Within ML-HSE06, Cs2AlGe4Mo3O15 (#84) is found to have an electronic polarizability of 37.8 Å³ per formula unit.
Within ML-r2SCAN and r2SCAN+rVV10, AuLaBaSe3 (#46) is found to have an electronic polarizability of 28.1 Å³ per formula unit.
AgTa3O8 (Cmcm) was studied in ML-HSE06, where its electronic polarizability equals 20.0 Å³ per formula unit.
Within ML-r2SCAN and r2SCAN+rVV10, BiBeCs4Sb (#160) is found to have an electronic polarizability of 44.7 Å³ per formula unit.
Within ML-HSE06, IrMnZnO6 (#163) is found to have an electronic polarizability of 16.5 Å³ per formula unit.
MnAsF4 (#141) was studied in ML-r2SCAN+U and HSE06, where its electronic polarizability equals 8.1 Å³ per formula unit.
SrTiCuSnO6 (P-42m) was studied in ML-r²SCAN, where its electronic polarizability equals 16.1 Å³ per formula unit.
SrAl2O4 (P63) was studied in ML-r²SCAN, where its electronic polarizability equals 8.4 Å³ per formula unit.
GdSc2O4Cl (P4/mmm) was studied in ML-HSE06, where its electronic polarizability equals 13.6 Å³ per formula unit.
InGa2H3O5 (F-43c) was studied in ML-r²SCAN, where its electronic polarizability equals 12.9 Å³ per formula unit.
Within ML-HSE06, V3SnO9 (#9) is found to have an electronic polarizability of 24.4 Å³ per formula unit.
BeCaSrS3 (#63) was studied in ML-HSE06, where its electronic polarizability equals 16.2 Å³ per formula unit.
Within ML-r²SCAN, V2ZrO7 (#205) is found to have an electronic polarizability of 19.7 Å³ per formula unit.
Mn3Ca2O8 (#12) was studied in ML-HSE06, where its electronic polarizability equals 19.8 Å³ per formula unit.
Tl2Y4SrSe4O4 (#166) was studied in ML-r2SCAN and r2SCAN+rVV10, where its electronic polarizability equals 45.9 Å³ per formula unit.
AgYSe2 (#14) was studied in ML-r2SCAN and r2SCAN+rVV10, where its electronic polarizability equals 15.9 Å³ per formula unit.
Within ML-r²SCAN, Y3BO6 (#36) is found to have an electronic polarizability of 13.7 Å³ per formula unit.
HfY2Tl2Se6 (#12) was studied in ML-HSE06, where its electronic polarizability equals 46.9 Å³ per formula unit.
LiSnP (R3m) was studied in ML-HSE06, where its electronic polarizability equals 11.2 Å³ per formula unit.
MgTa2O6 (Pbcn) was studied in ML-r2SCAN+U and HSE06, where its electronic polarizability equals 12.3 Å³ per formula unit.
Within ML-HSE06, CaSeO4 (#139) is found to have an electronic polarizability of 7.0 Å³ per formula unit.
Within ML-HSE06, CrRb3Se3 (#14) is found to have an electronic polarizability of 28.9 Å³ per formula unit.
Within ML-r2SCAN+U and HSE06, LaPWO6 (#163) is found to have an electronic polarizability of 13.6 Å³ per formula unit.
HoS2H2Br (#11) was studied in ML-r2SCAN and r2SCAN+rVV10, where its electronic polarizability equals 14.1 Å³ per formula unit.
Within ML-r²SCAN, ScAgCa2S4 (#42) is found to have an electronic polarizability of 25.8 Å³ per formula unit.
Within ML-HSE06, W2YBiN8 (#2) is found to have an electronic polarizability of 26.2 Å³ per formula unit.
Cu2Ni3Mo4As4O27 (Immm) was studied in ML-r2SCAN+U and HSE06, where its electronic polarizability equals 51.5 Å³ per formula unit.
BaB2O4 (#69) was studied in ML-r2SCAN and HSE06, where its electronic polarizability equals 8.0 Å³ per formula unit.
Sr2Ba3Si2N6 (#15) was studied in ML-HSE06, where its electronic polarizability equals 32.4 Å³ per formula unit.
Within ML-r²SCAN, W2LuRbO8 (#12) is found to have an electronic polarizability of 19.8 Å³ per formula unit.
Within ML-HSE06, SrBr2 (#58) is found to have an electronic polarizability of 9.9 Å³ per formula unit.
PdAg2F6 (#136) was studied in ML-r²SCAN, where its electronic polarizability equals 16.3 Å³ per formula unit.